# Surrogate-model predictions

GaRu₂Tc (Fm3̄m)
functional: ML-DFT-r2SCAN
modulus of rigidity (G): 130 GPa

monolayer MoTe2 on Re(10-10)
functional: ML-r2SCAN+rVV10
ideal work of separation (unrelaxed): 1.61 J m⁻²